Estimates, from a fitted model

For each compound: ML-estimated Debye temperature [K]; ML-estimated elastic modulus [GPa]; ML-estimated formation enthalpy [eV/atom]
PbI4 = 97 14.6 -0.32
SiOsSe = 390 258 -0.37
Mg-Mn-Rh compound Mg3MnRh = 340 99 -0.27
osmium tetrafluoride = 220 43.3 -1.7
ytterbium nickel carbide YbNiC2 = 410 198 -0.37
Mg4Si3AsHO13 = 650 159 -2.8
lanthanum copper gold arsenide LaCu0.8924Au0.0776As2 = 270 103 -0.9
BaGeSi (P63/mmc) = 280 75 -0.52
CrCN2 = 550 161 -0.15
Ba0.92Ni4Sb10.9Sn1.1 = 250 108 -0.30
lanthanum cobalt oxide LaCoO5 = 350 92 -1.8
lanthanum platinum germanide La2PtGe3 = 290 117 -1.0
VRuGe = 370 203 -0.38
Ca-In-Ni compound CaIn2Ni = 260 81 -0.43
lanthanum copper telluride LaCuTe2 = 210 68 -1.2
Al1.86Ni0.7395Ru0.1305Pd0.27P = 430 159 -0.62